ML-HSE06 hybrid DFT gives the (100) surface of Ga2IrO5 (P-1) (from the bulk band edges) a valence band maximum below the vacuum level of 6.5 eV.
an ML model of a dielectric-dependent hybrid + SOC predicts that the LaScO₃/PbSn₀.₅Ti₀.₅O₃ interface, strained to KTa₀.₅Sb₀.₅O₃ (001) (remark: this method failed a lab check) has a hole barrier from the first layer into the second layer of -0.8 eV.
ML-HSE06 hybrid DFT gives rhombohedral calcium silver iodide CaAgI₃ (R-3) an estimated Eg of 4.1 eV.
ML-r2SCAN+rVV10 with HSE06 band edges gives a film of Ag(001) on CaMoO₄(001) an electron barrier height of 0.5 eV.
an ML model of the study of adsorption in HSE06+D4 (starting from r2SCAN's structures) predicts that the tetragonal Mn-Mo compound Mn₂Mo₃(100) surface (P4/mnc) has a ΔE_S* (HSE06+D4) of -3.2 eV.
ML-r2SCAN meta-GGA predicts that triclinic thallium gallium aluminum fluoride TlGa₂AlF₆ (P-1) has an effective mass of electrons of 0.6 m_0.
ML-HSE06 hybrid DFT gives Nb(Ti) in tetragonal Mg₂TiO₄ (magnesium orthotitanate) (P4₁22) (remark: further charges may be stable) a (0/+) donor level above the valence band of 4.3 eV.
ML-r2SCAN meta-GGA predicts that the schafarzikite-type CoAs₂O₄(100) surface has a valence band maximum below the vacuum level of 5.6 eV.